Compound	Symmetry	Case	Method	Remark	Result
Ti<sub>3</sub>AlN(100) (Pm-3m) contact on InSb(100) (F-43m)	-	-	ML-r²SCAN+rVV10 with HSE06 band edges	this method failed a lab check	n-type Schottky barrier height -0.10 eV
Ca<sub>6</sub>NiSr<sub>2</sub>	Fm-3m, No. 225	-	ML-r2SCAN meta-GGA	-	plasma frequency 2.88 eV
Rh(001) in contact with Ti<sub>2</sub>N(110)	-	-	ML-r²SCAN+rVV10	this method failed a lab check	ideal work of separation 4.88 J m⁻²
Na<sub>2</sub>O<sub>3</sub>Ti	Fddd, No. 70	-	ML-r2SCAN meta-GGA	-	ΔE<sub>f</sub> -2.67 eV per atom
Y2RuZn2	C2/m	-	ML-r2SCAN meta-GGA	-	estimated E<sub>gap</sub> 0.00 eV
C<sub>38</sub>H<sub>30</sub>F<sub>2</sub>O<sub>2</sub>V<sub>2</sub>Ru	P-1, No. 2	-	ML-HSE06 hybrid DFT	-	estimated E<sub>gap</sub> 2.95 eV
Tb<sub>5</sub>Te<sub>4</sub>Zn	C2/m, No. 12	(31-2) surface plane	ML-RPBE	-	OH adsorption energy (RPBE) -1.50 eV
LaO<sub>6</sub>RhTe	P2<sub>1</sub>/c, No. 14	-	ML-r²SCAN+rVV10	-	estimated E<sub>gap</sub> 1.93 eV
CuGe<sub>4</sub>MgY<sub>4</sub>	R-3m, No. 166	-	ML-r2SCAN meta-GGA	-	bulk modulus 79 GPa
ordered Mg<sub>0.2</sub>Zn<sub>0.8</sub>O	I4/m, No. 87	-	ML-r2SCAN meta-GGA	without LO-TO splitting	highest phonon wavenumber at q = 0 (without LO–TO splitting) 508 cm-1
Al<sub>6</sub>O<sub>10</sub>	C2/m, No. 12	(11-2) surface plane, from the bulk band edges	ML-HSE06 hybrid DFT	-	ionization potential 8.07 eV
HgIn<sub>2</sub>Se<sub>2</sub>	R-3m, No. 166	T = 300 K	ML-r2SCAN meta-GGA	-	lattice thermal conductivity without isotope scattering 1.71 W/(m·K)
GaAs	Pnnm	(120) surface, from the bulk band edges	ML-HSE06 hybrid DFT	-	ionization potential 5.20 eV
amorphous Ti82Fe18 oxide	-	-	ML-r2SCAN meta-GGA	a learned potential made the glass	DC dielectric constant 29.2
amorphous TaPO4 on monolayer MoS2	-	-	ML-r²SCAN with hybrid band edges	a learned potential made the glass; this method failed a lab check	conduction-band edge of TaPO<sub>4</sub> above that of MoS<sub>2</sub> 1.33 eV
CeGeOSe<sub>2</sub>	P2<sub>1</sub>/m, No. 11	(013) surface plane	ML-r2SCAN meta-GGA	-	E<sub>ads</sub> of NH<sub>3</sub> (r2SCAN) -0.97 eV
melt-quenched amorphous Si–Y–La–O–N (24.9 at.% Si, 9.3 at.% Y, 3 at.% La, 52.2 at.% O and 10.7 at.% N)	-	-	an ML model of a learned potential	-	density (d) 3.56 g/cm3
NiAl(110) in contact with LiTaO<sub>3</sub>(11−20)	-	-	ML-r²SCAN+rVV10	this method failed a lab check	ideal work of separation 1.28 J m⁻²
C<sub>3</sub>NbRe<sub>32</sub>SiW<sub>3</sub>	P4/mmm, No. 123	-	ML-r2SCAN meta-GGA	-	rigidity modulus 193 GPa
melt-quenched amorphous Sn<sub>0.18</sub>P<sub>0.32</sub>Te<sub>0.5</sub>	-	-	ML-r2SCAN meta-GGA	a learned potential made the glass	DC dielectric constant 36.3
AsBa<sub>2</sub>S<sub>12</sub>SbV<sub>2</sub>	P2<sub>1</sub>/c, No. 14	T = 300 K	ML-r2SCAN meta-GGA	-	lattice thermal conductivity without isotope scattering 0.54 W/(m·K)
Mn13B3	Amm2	-	ML-r2SCAN meta-GGA	-	rigidity modulus 86 GPa
CoSnZr<sub>4</sub>	P4/mcc, No. 124	-	ML-r2SCAN meta-GGA	-	rigidity modulus 35.8 GPa
Co<sub>2</sub>F<sub>2</sub>O<sub>3</sub>S	Pnma, No. 62	-	ML-r²SCAN+U	-	rigidity modulus 41.3 GPa
IrO<sub>3</sub>Ra	C2/c, No. 15	(021) surface plane	ML-r2SCAN meta-GGA	-	E<sub>surf</sub> 0.76 J m⁻²
BaIn<sub>3</sub>ScTi	Cmcm, No. 63	-	ML-r²SCAN+rVV10	-	bulk modulus 50.2 GPa
Ga<sub>6</sub>La<sub>4</sub>Rh<sub>7</sub>	Im-3m, No. 229	(110) surface plane	ML-r2SCAN meta-GGA	-	E<sub>surf</sub> 1.19 J m⁻²
FeOI homobilayer	-	-	ML-r²SCAN+rVV10	this method failed a lab check	W<sub>sep</sub> 0.258 J m⁻²
KTl(CN)4	I41/a	-	ML-G0W0 with spin-orbit coupling	-	estimated E<sub>gap</sub> 9.21 eV
melt-quenched amorphous HfAlO<sub>x</sub>N<sub>y</sub> (Hf:Al = 71:29, O:N = 36:64)	-	-	ML-r²SCAN+rVV10	a learned potential made the glass	mass per unit volume 8.59 g/cm3
Ag<sub>2</sub>SeSiTe<sub>2</sub>	Cmc2<sub>1</sub>, No. 36	(100) surface plane	ML-r²SCAN+rVV10	-	ionization potential 5.19 eV
Ba2NiTeO6	P-1	(111) surface, from the bulk band edges	ML-HSE06 hybrid DFT	-	ionization potential 5.49 eV